ML-r2SCAN+rVV10 with HSE06 band edges gives a Pnma BaCu2Se2(100)/I4/mmm Ca4As2O(001) stack a band offset VBM(BaCu2Se2) − VBM(Ca4As2O) of -0.20 eV.
ML-r2SCAN+rVV10 with HSE06 band edges predicts that F-43m InP(110) on C2/c Li3TaO4(001) has a band offset VBM(InP) − VBM(Li3TaO4) of 2.70 eV.
ML-r2SCAN+rVV10 with HSE06 band edges gives an Ia-3 Tm2O3(110)/I-42d CuBS2(101) stack (remark: 4f levels left out) a band offset VBM(Tm2O3) − VBM(CuBS2) of -2.21 eV.
ML-r2SCAN+rVV10 with HSE06 band edges gives a Fd-3m Si(110)/F-43m TiCoSb(110) stack a band offset VBM(Si) − VBM(TiCoSb) of 0.36 eV.
ML-r2SCAN+rVV10 with HSE06 band edges predicts that a Pca21 HfO2(110)/Pmc21 ScAlN2(110) [wurtzite (10-10)] stack has a band offset VBM(HfO2) − VBM(ScAlN2) of -1.62 eV.
ML-r2SCAN+rVV10 with HSE06 band edges predicts that R-3c TeO3(10-11) on Fm-3m KCl(100) has a band offset VBM(TeO3) − VBM(KCl) of -0.84 eV.
ML-r2SCAN+rVV10 with HSE06 band edges gives a Fm-3m HgF2(110)/P42/mnm TiO2(100) stack a band offset VBM(HgF2) − VBM(TiO2) of -1.16 eV.
ML-r2SCAN+rVV10 with HSE06 band edges predicts that F-43m InP(110) on Fd-3m C(100) has a band offset VBM(InP) − VBM(C) of -0.13 eV.
ML-r2SCAN+rVV10 with HSE06 band edges predicts that a P63/mmc Li3P(10-10)/P-3m1 CaMg2Sb2(10-11) stack has a band offset VBM(Li3P) − VBM(CaMg2Sb2) of -0.64 eV.
ML-r2SCAN+rVV10 with HSE06 band edges predicts that a P63/mmc BN(0001)/Fm-3m KBr(110) stack has a band offset VBM(BN) − VBM(KBr) of -0.06 eV.
ML-r2SCAN+rVV10 with HSE06 band edges predicts that a P3121 BaZnO2(0001)/P63mc GaN(11-20) stack has a band offset VBM(BaZnO2) − VBM(GaN) of -0.49 eV.
ML-r2SCAN+rVV10 with HSE06 band edges predicts that an I-42m Cu2ZnGeSe4(001)/Pm-3m LaAlO3(100) stack has a band offset VBM(Cu2ZnGeSe4) − VBM(LaAlO3) of 1.96 eV.